Li4LaSm8Sc3Se20 in C2/c
functional: ML-r2SCAN+rVV10
m$_e$*: 0.8 mₑ

NbSeBr in R3m
functional: ML-r²SCAN
m$_e$*: 2.0 mₑ